Machine-learning estimates, not calculations

According to estimated r2SCAN+rVV10, Rb$_{2}$S(111) (Fm$\bar{3}$m) covered by ThOS(001) (P4/nmm) has a W$_{sep}$ of 0.23 J m-2.
At the estimated r2SCAN+rVV10 level, MgV$_{2}$O$_{6}$(001) (C2/m) covered by BaAgP(10$\bar{1}$0) (P6$_{3}$/mmc) shows a W$_{sep}$ of 0.83 J m-2.
According to estimated r2SCAN+rVV10, MnTiO$_{3}$(01$\bar{1}$2) (R$\bar{3}$) covered by K$_{2}$Se(110) (Fm$\bar{3}$m) has a W$_{sep}$ of 0.64 J m-2.
According to estimated r2SCAN+rVV10, NdS(100) (Fm$\bar{3}$m) covered by ZrN(100) (Fm$\bar{3}$m) has a W$_{sep}$ of 1.09 J m-2.
According to estimated r2SCAN+rVV10, P42/n Hf3Ge(110) on Pm-3m TiRu(110) has a W$_{sep}$ of 4.39 J m-2.
According to estimated r2SCAN+rVV10, Ru(0001) (P6$_{3}$/mmc) covered by PtSn$_{2}$(110) (Fm$\bar{3}$m) has a W$_{sep}$ of 3.03 J m-2.
According to estimated r2SCAN+rVV10, Fm-3m Ac(111) on Fd-3m Ge(111) (remark: this method failed a lab check: work of separation) has a W$_{sep}$ of 2.7 J m-2.
According to estimated r2SCAN+rVV10, LaBO$_{3}$(101) (Pnma) covered by Ni$_{3}$Sn$_{4}$(100) (C2/m) (remark: this method failed a lab check: work of separation) has a W$_{sep}$ of 0.96 J m-2.
At the estimated r2SCAN+rVV10 level, TbVO$_{4}$(110) (I4$_{1}$/amd) covered by Ir(100) (Fm$\bar{3}$m) (remark: this method failed a lab check: work of separation) shows a W$_{sep}$ of 1.44 J m-2.
At the estimated r2SCAN+rVV10 level, Pt$_{3}$Si(10$\bar{1}$) (C2/m) covered by Ti$_{2}$AlC(0001) (P6$_{3}$/mmc) shows a W$_{sep}$ of 5.06 J m-2.
At the estimated r2SCAN+rVV10 level, YNi$_{2}$(100) (Fd$\bar{3}$m) covered by ScB$_{12}$(100) (Fm$\bar{3}$m) shows a W$_{sep}$ of 4.42 J m-2.
At the estimated r2SCAN+rVV10 level, YCo$_{5}$(0001) (P6/mmm) covered by Ir(111) (Fm$\bar{3}$m) shows a W$_{sep}$ of 4.89 J m-2.
At the estimated r2SCAN+rVV10 level, NbPd$_{3}$(112) (I4/mmm) covered by Ni$_{2}$B(110) (I4/mcm) shows a W$_{sep}$ of 4.02 J m-2.
According to estimated r2SCAN+rVV10, CuI(110) (F$\bar{4}$3m) covered by Na$_{2}$S$_{5}$(110) (Pnma) has a W$_{sep}$ of 0.38 J m-2.
At the estimated r2SCAN+rVV10 level, Pt$_{2}$B(0001) (P6$_{3}$/mmc) covered by HoRh(110) (Pm$\bar{3}$m) shows a W$_{sep}$ of 3.55 J m-2.
According to estimated r2SCAN+rVV10, Mo(110) (Im$\bar{3}$m) covered by SrSn(010) (Cmcm) has a W$_{sep}$ of 1.81 J m-2.
At the estimated r2SCAN+rVV10 level, Gd$_{2}$BiO$_{2}$(103) (I4/mmm) covered by Cu(110) (Fm$\bar{3}$m) shows a W$_{sep}$ of 1.53 J m-2.
At the estimated r2SCAN+rVV10 level, YSi$_{2}$(10$\bar{1}$1) (P6/mmm) covered by Tc(10$\bar{1}$1) (P6$_{3}$/mmc) shows a W$_{sep}$ of 3.75 J m-2.
At the estimated r2SCAN+rVV10 level, V$_{2}$AlC(0001) (P6$_{3}$/mmc) covered by NiSb(10$\bar{1}$0) (P6$_{3}$/mmc) shows a W$_{sep}$ of 3.04 J m-2.
According to estimated r2SCAN+rVV10, Fm-3m ThO2(111) on P42/mmc PtS(110) has a W$_{sep}$ of 0.75 J m-2.
At the estimated r2SCAN+rVV10 level, ZrGe$_{2}$(001) (Cmcm) covered by MnAl(001) (P4/mmm) shows a W$_{sep}$ of 3.07 J m-2.
According to estimated r2SCAN+rVV10, Pm-3n Nb3Te(110) on F-43m AlP(110) (remark: this method failed a lab check: work of separation) has a W$_{sep}$ of 3.37 J m-2.
At the estimated r2SCAN+rVV10 level, LaN(100) (Fm$\bar{3}$m) covered by InAs(100) (F$\bar{4}$3m) shows a W$_{sep}$ of 1.05 J m-2.
At the estimated r2SCAN+rVV10 level, Ti$_{4}$O$_{5}$(101) (I4/m) covered by Pd$_{3}$Te$_{2}$(110) (Cmcm) shows a W$_{sep}$ of 3.13 J m-2.